Compound	Functional	Remark	Static dielectric constant
amorphous 73.6HfO2-14.9Y2O3-11.5TiO2 (mol%)	ML-r2SCAN	a learned potential made the glass	20.0